Machine-learning estimates, not calculations

P63/mmc NiSb(0001) on P63/mmc Ti2GaC(0001) / ML-r2SCAN+rVV10 / work of interfacial separation 4.08 J/m²
BaS₃(101) [P-42₁m]/CuRhO₂(10-14) [R-3m] stack / ML-r2SCAN+rVV10 / work of interfacial separation 1.04 J/m²
Ba₂OTe(001) [P4/nmm]/SrIn₂O₄(001) [Pnma] stack / ML-r2SCAN+rVV10 / work of interfacial separation 0.79 J/m²
Cmcm YSi(010) on Fm-3m Au(100) / ML-r2SCAN+rVV10 / work of interfacial separation 2.84 J/m²
SrRuO₃(010) [Pnma]/YCu₅(10-10) [P6/mmm] stack / ML-r2SCAN+rVV10 / work of interfacial separation 4.11 J/m²
HoTl(100) [Pm-3m]/ZrMo₂(110) [Fd-3m] stack / ML-r2SCAN+rVV10 / work of interfacial separation 3.53 J/m²
Mo₂N(001) [I4₁/amd]/AlO₂H(100) [Pnma] stack / ML-r2SCAN+rVV10 (remark: this method failed a lab check: work of separation) / work of interfacial separation 1.04 J/m²
Cmcm Nb2B3(111) on Pm-3m TiRe(100) / ML-r2SCAN+rVV10 / work of interfacial separation 5.04 J/m²